# Surrogate-model predictions (not simulated directly)

According to ML-r2SCAN+U, Ra2ZnCo4O10 (P21, No. 4) has an electron effective mass along [001] of 11.7 m₀. At the ML-r²SCAN level, Mn2Co2NiSb2 (Pmn21) shows an atomic volume of 15.1 Å3/atom.